Compound; Space group; Method; Estimated onset energy in excess of the band gap Eg [eV]
NpPuCl6; P-6, hexagonal; ML-r2SCAN+U shifted to the HSE06 gap; 0.088